ML estimates for real and hypothetical materials.

[ML-r²SCAN with HSE06 band edges] zinc arsenate (No. 14), Al replacing O (Al(O)), at the chemical potential limit most favorable to the defect (remark: further charges may be stable): formation energy with Fermi level in mid gap = 4.0 eV
[ML-r²SCAN with HSE06 band edges] In2Ti2O7 (No. 12), Zn replacing In (Zn(In)), at the chemical potential limit most favorable to the defect (remark: further charges may be stable): formation energy with Fermi level in mid gap = 1.0 eV
[ML-r²SCAN+rVV10 with HSE06 band edges] K3OBr (No. 221), missing Br atom (v(Br)), at the chemical potential limit most favorable to the defect (remark: further charges may be stable): formation energy with Fermi level in mid gap = 0.4 eV
[an ML model of the study of a defect (r²SCAN, against HSE06's band edges)] NaLiB12C2 (Imma), interstitial Ag (remark: further charges may be stable): defect's formation energy in mid-gap, under the growth that favours it = 4.8 eV